Source of all values: a machine-learned model estimating the named method's output, not calculations or measurements. Some random noise has been added.

Note that the ML-predicted r2SCAN+rVV10 impurity-modified work of separation for a layer of Zn(0001) on a substrate of β-gallia-type Ga2O3(100) with an amount of Ti equivalent to 0.50 ML sandwiched between them (remark: this method failed a lab check: a work of adhesion's change between two substrates) is about 1.99 J/m².
With ML-predicted HSE06, the neutral complex binding energy for substitutional Br on the O site adjacent to F at an interstitial site in wurtzite ZnO is about 1.7 eV.
In the case of the nearest-neighbour pair of substitutional F on the Se site and an added Ag atom on top of the layer in monolayer WSe2, the binding energy (cost of moving the two defects far apart, all species neutral) from ML-predicted HSE06 is about 0.8 eV.
Going by ML-predicted r2SCAN+rVV10, the relaxed work of separation (impurity left on the energetically preferred surface) for C40-type NbSi2(0001) coated with In(101), with 8.8e14 atoms/cm² of N at the boundary (remark: this method has passed no lab check, and failed one on pairs that react) should be about 0.68 J/m2.
Property: work of separation (relaxed separated slabs minus the joined interface, per unit area, with the impurity on its preferred side); system: Rh(111) in contact with wurtzite-type ZnO(10-10) across an interface containing H at a dose of 5.0e14 cm^-2 (remark: not checked against measurements); ML-predicted r2SCAN value: 1.08 J/m2.
[ML-predicted HSE06] The neutral complex binding energy for the first-neighbour pair formed by the W-on-Si substitution and S occupying one Si site in silicon is 1.9 eV.
The ML-predicted HSE06 functional places the total complex binding energy (summed formation energies of the neutral constituents minus that of the neutral cluster) for a dopant-vacancy complex of composition BiSiV in germanium at 1.8 eV.
The entry for a single Mn atom replacing W as a nearest neighbour of Zr on the W sublattice in WSe2 (P63/mmc) records the ML-predicted HSE06 binding energy (energy released when two neutral defects form a neutral pair) as 0.6 eV.
Result for TiAl(101) deposited over 1.2e15 atoms/cm² of N on CrB-type TaB(111) (remark: this method has passed no lab check, and failed one on pairs that react), ML-predicted r2SCAN+rVV10 level, relaxed separation work (lower of the values for leaving the impurity on the film or on the substrate): 2.56 J/m².
In this work, the binding energy (energy released when two neutral defects form a neutral pair) for the V_Si defect and Se on the O sublattice on neighbouring sites in hafnon, HfSiO4 at the ML-predicted HSE06 level is 7.5 eV.
ML-predicted HSE06 predicts the defect-defect binding energy for an interstitial Mo atom in the first coordination shell of Bi substituting for Si in 3C-SiC (remark: all defects neutral) to be about 0.4 eV.
If ML-predicted HSE06 is used for silicon containing the Sr-on-Si substitution and an interstitial F atom as nearest neighbours, the resulting neutral complex binding energy is 2.4 eV.
ML-predicted HSE06 trap binding energy (last interstitial only, all species neutral, positive if trapped) for the complex formed when one Li atom in an interstitial position joins a vacancy decorated with two Bi on adjacent substitutional sites in Ge: about 1.3 eV.
ML-predicted HSE06 puts the defect-pair binding energy (all species neutral, positive for attraction) for substitutional S on the As site and the Li_i defect side by side in BAs at 0.8 eV.
With exchange and correlation described by ML-predicted r2SCAN, the segregation energy (dopant energy at the best interface site minus that inside the semiconductor) for Bi at a site normally held by Si at the boundary between SiGe(001) and a film of NiSi (remark: an idealized interface) is about -1.3 eV.
The ML-predicted HSE06 functional places the pair stabilization energy (energy saved by combining two neutral defects into a neutral complex) for a vacancy left by a missing N atom in β-Si3N4 after capturing interstitial Au at about 4.28 eV.
